Estimated by a model fitted to DFT

C on O's site next to interstitial N in alpha-SnO (P4/nmm) was studied in estimated HSE06, where its Eb for neutral pair from neutral constituents (positive = bound) equals 1.46 eV.
A carbon–oxygen defect pair (Cᵢ–Oᵢ) in zincblende SiGe (ordered arrangement of the alloy atoms) was studied in ML-estimated HSE06, where its Eb for (Cᵢ–Oᵢ) (q = 0) formed from Cᵢ (q = 0) + Oᵢ (q = 0) (positive = bound) equals 1.13 eV.
Within estimated HSE06, an indium–chlorine defect pair (In_Ge–Clᵢ) in diamond-cubic Ge is found to have an Eb for neutral pair from neutral constituents (positive = bound) of 1.22 eV.
A hafnium–yttrium defect pair (Hf_O–Y_Hf) in monoclinic HfO₂ (P2₁/c) was studied in ML-estimated HSE06, where its Eb for (Hf_O–Y_Hf) (q = +5) formed from Hf_O (q = +6) + Y_Hf (q = -1) (positive = bound) equals 1.73 eV.
A molybdenum–zirconium defect pair (Mo_La–Zr_La) in hexagonal La₂O₃ (P-3m1) was studied in ML-estimated HSE06, where its Eb for (Mo_La–Zr_La) (q = -3) formed from Mo_La (q = -2) + Zr_La (q = -1) (positive = bound) equals 0.51 eV.
A cadmium–fluorine defect pair (Cd_Hf–Fᵢ) in Hf1 O4 Zr1 (Pc) (ordered arrangement of the alloy atoms) was studied in ML-HSE06, where its Eb for Fermi level at the host's own trapped hole's level (positive = bound) equals 0.74 eV.
Within ML-HSE06, a beryllium–nitrogen defect pair (Be_Zr–Nᵢ) in monoclinic ZrO₂ is found to have an Eb for (Be_Zr–Nᵢ) (q = -3) formed from Be_Zr (q = -2) + Nᵢ (q = -1) (positive = bound) of 0.35 eV.
Within ML-estimated HSE06, interstitial Na next to interstitial Si in diamond cubic Si (Fd-3m) is found to have an Eb for (Naᵢ–Siᵢ) (q = +3) formed from Naᵢ (q = +1) + Siᵢ (q = +2) (positive = bound) of -0.43 eV.
Within ML-estimated HSE06, Cl on S's site next to Ga on Zn's site in zinc-blende ZnS (F-43m) is found to have an Eb for neutral pair from neutral constituents (positive = bound) of 1.4 eV.
An indium–oxygen defect pair (In_Al–O_N) in wurtzite AlN (P6₃mc) was studied in ML-HSE06, where its Eb for (In_Al–O_N) (q = +1) formed from In_Al (q = 0) + O_N (q = +1) (positive = bound) equals 0.15 eV.
Within ML-HSE06, B on Si's site next to interstitial Li in 4H-SiC (P63mc) is found to have an Eb for (B_Si–Liᵢ) (q = 0) formed from B_Si (q = -1) + Liᵢ (q = +1) (positive = bound) of 1.28 eV.
A copper–fluorine defect pair (Cuᵢ–Fᵢ) in C (Fd-3m) was studied in surrogate HSE06, where its Eb for (Cuᵢ–Fᵢ) (q = 0) formed from Cuᵢ (q = +1) + Fᵢ (q = -1) (positive = bound) equals 1.68 eV.
Within surrogate HSE06, a nitrogen–titanium defect pair (N_O–Ti_Zn) in B4 ZnO is found to have an Eb for EF at the VBM (positive = bound) of -1.15 eV.
A beryllium–copper defect pair (Be_Al–Cuᵢ) in α-Al₂O₃ was studied in ML-predicted HSE06, where its Eb for EF at the VBM (positive = bound) equals -0.22 eV.
Within estimated HSE06, a beryllium–lithium defect pair (Be_B–Li_B) in cubic BN is found to have an Eb for (Be_B–Li_B) (q = -1) formed from Be_B (q = -1) + Li_B (q = 0) (positive = bound) of 0.35 eV.
Within estimated HSE06, a scandium–vacancy defect pair (Sc_Si–Va_Si) in zircon-type HfSiO₄ is found to have an Eb for (Sc_Si–Va_Si) (q = -5) formed from Sc_Si (q = -1) + Va_Si (q = -4) (positive = bound) of -0.99 eV.
Within surrogate HSE06, an arsenic–tantalum defect pair (As_In–Ta_In) in bixbyite In₂O₃ is found to have an Eb for (As_In–Ta_In) (q = +4) formed from As_In (q = +2) + Ta_In (q = +2) (positive = bound) of -0.91 eV.
A tellurium–vacancy defect pair (Te_N–Va_Ga) in wurtzite GaN was studied in estimated HSE06, where its Eb for EF at the CBM (positive = bound) equals 3.74 eV.
A silicon–copper defect pair (Si_Ge–Cuᵢ) in alpha-quartz GeO₂ was studied in ML-predicted HSE06, where its Eb for (Si_Ge–Cuᵢ) (q = +1) formed from Si_Ge (q = 0) + Cuᵢ (q = +1) (positive = bound) equals 0.03 eV.
Within estimated HSE06, a germanium–nitrogen defect pair (Ge_Ga–Nᵢ) in zincblende GaP (F-43m) is found to have an Eb for (Ge_Ga–Nᵢ) (q = +1) formed from Ge_Ga (q = +1) + Nᵢ (q = 0) (positive = bound) of 0.14 eV.
A sodium–lithium defect pair (Na_In–Liᵢ) in Ga1 In1 O4 Zn1 (P2/m) (ordered arrangement of the alloy atoms) was studied in ML-predicted HSE06, where its Eb for (Na_In–Liᵢ) (q = -1) formed from Na_In (q = -2) + Liᵢ (q = +1) (positive = bound) equals 1.15 eV.
A magnesium–chlorine defect pair (Mg_Al–Clᵢ) in rhombohedral LaAlO₃ (R-3c) was studied in ML-HSE06, where its Eb for (Mg_Al–Clᵢ) (q = +3) formed from Mg_Al (q = +1) + Clᵢ (q = +2) (positive = bound) equals 0.71 eV.
A pair made of yttrium incorporated on the titanium sublattice and interstitial vanadium in anatase (TiO₂) was studied in surrogate HSE06, where its Eb for (Y_Ti–vanadiumᵢ) (q = +3) formed from Y_Ti (q = 0) + vanadiumᵢ (q = +3) (positive = bound) equals 0.13 eV.
Within ML-predicted HSE06, a vacancy–copper defect pair (Va_O–Cuᵢ) in monoclinic Ga₂O₃ is found to have an Eb for (Va_O–Cuᵢ) (q = -1) formed from Va_O (q = 0) + Cuᵢ (q = -1) (positive = bound) of 1.03 eV.